Estimates for ideal, clean interfaces

Task: estimate the ML-r2SCAN+rVV10 result for Pm-3n Nb<sub>3</sub>Sn(100)/P4/mmm MnAl(001).
Answer: work of separation per unit area 3.8 J/m^2

Task: estimate the ML-r2SCAN+rVV10 result for Fddd TiGe<sub>2</sub>(010)/C2/m TaAs<sub>2</sub>(10-1).
Answer: work of separation per unit area 1.7 J/m^2

Q: What does ML-r2SCAN+rVV10 give for Pnma ZrGe(110)/Fm-3m MgS(100) (remark: this method failed a lab check: work of separation)?
A: The work of separation per unit area is 0.7 J/m^2.

Q: What does ML-r2SCAN+rVV10 give for Pm-3m Ti<sub>3</sub>InN(100)/I-42d AgGaS<sub>2</sub>(101) (remark: this method failed a lab check: work of separation)?
A: The work of separation per unit area is 2.4 J/m^2.

Q: What does ML-r2SCAN+rVV10 give for F-43m GaP(100)/P4/nmm BiOBr(001)?
A: The work of separation per unit area is 0.4 J/m^2.

Task: estimate the ML-r2SCAN+rVV10 result for Pm-3m Pd<sub>3</sub>Sn(100)/P4<sub>2</sub>/mnm Ti<sub>2</sub>N(111).
Answer: work of separation per unit area 4.4 J/m^2

Task: estimate the ML-r2SCAN+rVV10 result for Pm-3m LiTl(110) on C2/m BaBiO3(111) (remark: this method failed a lab check: work of separation).
Answer: work of separation per unit area 1.9 J/m^2

Task: estimate the ML-r2SCAN+rVV10 result for Li(110)/β-gallia-type Al<sub>2</sub>O<sub>3</sub>(100) (remark: this method failed a lab check: a work of adhesion's change between two substrates).
Answer: interface separation energy 0.9 J/m^2

Q: What does ML-r2SCAN+rVV10 give for Al(001)/PbWO<sub>4</sub>(101) (remark: this method failed a lab check: a work of adhesion's change between two substrates)?
A: The interface separation energy is 0.7 J/m^2.

Q: What does ML-r2SCAN+rVV10 give for Pbam Ru5Si3(010) on P4/nmm LaOF(001) (remark: this method failed a lab check: work of separation)?
A: The work of separation per unit area is 1.2 J/m^2.

Task: estimate the ML-r2SCAN+rVV10 result for Pm-3m TbHg(110)/P6/mmm BaAg<sub>5</sub>(11-21).
Answer: work of separation per unit area 1.8 J/m^2

Q: What does ML-r2SCAN+rVV10 give for R32 Ni<sub>3</sub>Se<sub>2</sub>(10-11)/P4/nmm LaOBr(001) (remark: this method failed a lab check: work of separation)?
A: The work of separation per unit area is 0.6 J/m^2.

Q: What does ML-r2SCAN+rVV10 give for I4/m Zr<sub>5</sub>Te<sub>4</sub>(100)/P6<sub>3</sub>/mmc Zn(0001)?
A: The work of separation per unit area is 0.5 J/m^2.

Q: What does ML-r2SCAN+rVV10 give for I-4 BAsO<sub>4</sub>(100)/Fm-3m BaO(100)?
A: The work of separation per unit area is 0.5 J/m^2.

Q: What does ML-r2SCAN+rVV10 give for Pm-3m SrTiO<sub>3</sub>(100)/R-3 CaSnO<sub>3</sub>(10-14)?
A: The work of separation per unit area is 1.3 J/m^2.

Task: estimate the ML-r2SCAN+rVV10 result for Pnnm PtO2(110) on Fm-3m Ar(111).
Answer: work of separation per unit area 0.2 J/m^2

Task: estimate the ML-r2SCAN+rVV10 result for Pm-3m LaPb<sub>3</sub>(111)/R3m Sb<sub>2</sub>TeSe<sub>2</sub>(0001) (remark: this method failed a lab check: work of separation).
Answer: work of separation per unit area 0.5 J/m^2

Task: estimate the ML-r2SCAN+rVV10 result for Pm-3m Sr<sub>3</sub>SnO(100)/P4/mmm TiAl(001).
Answer: work of separation per unit area 2.1 J/m^2

Q: What does ML-r2SCAN+rVV10 give for P4<sub>2</sub>/mmc PtS(100)/Fm-3m ZrO<sub>2</sub>(111)?
A: The work of separation per unit area is 1 J/m^2.

Task: estimate the ML-r2SCAN+rVV10 result for R-3m RbTbSe<sub>2</sub>(10-14)/Pmc2<sub>1</sub> ScAlN<sub>2</sub>(010) [wurtzite (10-10)].
Answer: work of separation per unit area 0.9 J/m^2

Task: estimate the ML-r2SCAN+rVV10 result for P-3m1 Sb<sub>2</sub>Te(0001)/P6<sub>3</sub>/mmc Na<sub>3</sub>As(0001) (remark: this method failed a lab check: work of separation).
Answer: work of separation per unit area 0.4 J/m^2

Q: What does ML-r2SCAN+rVV10 give for P6<sub>3</sub>/mmc MnTe(0001)/Immm Sr<sub>2</sub>PdO<sub>3</sub>(001)?
A: The work of separation per unit area is 0.4 J/m^2.

Q: What does ML-r2SCAN+rVV10 give for Fm-3m NdSe(100)/I4/mcm Mo<sub>2</sub>B(211)?
A: The work of separation per unit area is 2.3 J/m^2.

Q: What does ML-r2SCAN+rVV10 give for C222<sub>1</sub> BaNb<sub>2</sub>O<sub>6</sub>(010)/Pnma Sr<sub>2</sub>Ge(001)?
A: The work of separation per unit area is 1.2 J/m^2.

Task: estimate the ML-r2SCAN+rVV10 result for P-3m1 HfSe<sub>2</sub>(0001)/C2/c BiO<sub>2</sub>(111).
Answer: work of separation per unit area 0.6 J/m^2

Task: estimate the ML-r2SCAN+rVV10 result for P4/nmm ZrS(001) on P41212 SiO2(001) (remark: this method failed a lab check: work of separation).
Answer: work of separation per unit area 1.4 J/m^2

Task: estimate the ML-r2SCAN+rVV10 result for P4/nmm NdOCl(001)/P2<sub>1</sub>3 RuSi(100).
Answer: work of separation per unit area 0.6 J/m^2

Q: What does ML-r2SCAN+rVV10 give for P2<sub>1</sub>3 ZrOS(110)/R-3m Ba<sub>3</sub>V<sub>2</sub>O<sub>8</sub>(01-12)?
A: The work of separation per unit area is 1.3 J/m^2.

Q: What does ML-r2SCAN+rVV10 give for Pm-3m LaSn<sub>3</sub>(110)/R-3c LaCuO<sub>3</sub>(10-14)?
A: The work of separation per unit area is 2.9 J/m^2.

Task: estimate the ML-r2SCAN+rVV10 result for I4<sub>1</sub>md NbAs(001)/Pmn2<sub>1</sub> AgCd<sub>2</sub>GaS<sub>4</sub>(100) (remark: this method failed a lab check: work of separation).
Answer: work of separation per unit area 2.8 J/m^2

Task: estimate the ML-r2SCAN+rVV10 result for Pm-3m Cu<sub>3</sub>Au(100)/I-4 Cu<sub>2</sub>ZnGeTe<sub>4</sub>(001) (remark: this method failed a lab check: work of separation).
Answer: work of separation per unit area 1.9 J/m^2

Task: estimate the ML-r2SCAN+rVV10 result for P6<sub>3</sub>/mmc Sr(10-10)/Cmcm YSi(001).
Answer: work of separation per unit area 1.2 J/m^2